Estimates, from a fitted model

For each compound: ML-estimated static dielectric constant; ML-estimated coefficient of thermal conductivity [W/m·K]; ML-estimated ε_∞
NaGeFeO4 is 9 4.2 3.29
NaGe3 is 18 13 13.6
barium strontium manganese oxide (Ba₀.₃Sr₀.₇MnO₃) is 39 2.5 5.6
Tl2FeH12S2O14 is 8 0.9 2.72
sodium cobalt oxide (Na₆CoO₄) (P4₂/nmc) is 8 3.1 2.87
Fe2NiRuO6 is 18 5.9 6.9
Ba₂DyNbCe₀.₀₀₅₄Nd₀.₀₁₂₆O₆.₀₄ is 41 2.6 4.48
Sr₂CdSi₂S₇ (P-42₁m) is 9 1.0 4.66
holmium copper gallium oxide (HoCuGaO₄) is 14 4.6 4.91
lead zirconium titanium oxide (PbZr₀.₆₂Ti₀.₃₈O₃) is 220 1.5 5.7
HoSnTaN6 is 26 7.8 7.6
TePdPbO₆ is 13 6.5 5.5
Ca₃Ba₀.₁₅Sr₁.₈₅Ta₄O₁₅ is 34 1.4 4.03
strontium zinc tantalate (P-3m1) is 33 2.4 4.14
Rb3Bi2F9 is 13 0.75 2.55
rubidium rhodium fluoride (RbRh₂F₇) is 6.0 2.0 3.20